interface between crystalline V$_{3}$MoN$_{4}$ and amorphous zirconia
functional: ML-r²SCAN
remark: a learned potential made the glass; this method failed a lab check
effective work function: 3.8 eV

interface between crystalline ReZr and amorphous alumina
functional: ML-r²SCAN
remark: a learned potential made the glass; this method failed a lab check
effective work function: 3.7 eV

Au3Mn on amorphous ZrO2
functional: ML-r²SCAN
remark: a learned potential made the glass; this method failed a lab check
effective work function: 4.6 eV

crystalline Ru3Ti on amorphous Al2O3
functional: ML-r²SCAN
remark: a learned potential made the glass; this method failed a lab check
effective work function: 4.5 eV

crystalline W3ZrC4 on amorphous Al2O3
functional: ML-r²SCAN
remark: a learned potential made the glass; this method failed a lab check
effective work function: 4.0 eV

interface between NiPt and amorphous zirconia, with 4.5 O/nm² at the interface
functional: ML-r²SCAN
remark: a learned potential made the glass; this method failed a lab check
effective work function: 5.5 eV

Ti3Zr on amorphous Al2O3 with 7 O/nm² between them
functional: ML-r²SCAN
remark: a learned potential made the glass; this method failed a lab check
effective work function: 3.6 eV

interface between crystalline rhenium and amorphous hafnium silicate
functional: ML-r²SCAN
remark: a learned potential made the glass; this method failed a lab check
effective work function: 4.7 eV